NaSmS2 [R-3m], at 300 K | ML-r²SCAN+rVV10 | median phonon scattering time for heat-carrying modes: 8 ps
Mg6MnAl2Cu10S16 [Fm-3m], at 300 K | ML-DFT-r2SCAN | median phonon scattering time for heat-carrying modes: 13 ps